single-layer ZrS2 on a HfTe2 electrode; ML-r2SCAN+rVV10; Wad (unrelaxed) 0.23 J/m²
Zn2SrRb2Se4 (I4/m, No. 87), Zn on the Rb site, defect formation energy minimized over growth conditions; ML-r2SCAN with HSE06 band edges (remark: further charges may be stable); formation energy ΔEf with the Fermi level at the center of the bandgap 1.55 eV